# Properties predicted by machine learning

Crystal; Symmetry; Theory; Remark; Result
amorphous Ge74Nb26 oxide; -; ML-r2SCAN+rVV10; a learned potential made the glass; E-modulus 48.1 GPa
Fe15Pd44Be; P4/m, no. 83; ML-r²SCAN; -; estimated energy gap 0.00 eV